ML estimates for real and hypothetical materials:

When P on C's site in Al4CO8 (space group C2/m) is calculated with ML-r2SCAN with HSE06 band edges (remark: further charges may be stable), the transition level above valence band (+1/0) is 4.1 eV.